{"formula": "C7H16F3TeO3S", "sg": "P-1", "xc": "ML-r²SCAN+rVV10 shifted to the HSE06 gap", "589 nm birefringence": 0.097}
{"formula": "InYCaI6", "sg": "P-31c", "xc": "ML-r²SCAN+rVV10 shifted to the HSE06 gap", "589 nm birefringence": 0.0223}